As for tetragonal Tm₁₂Fe₂.₁₇Si₂.₈₃ (space group I4/mmm, no. 139), its ML-estimated lattice constant a is 10.0 Å.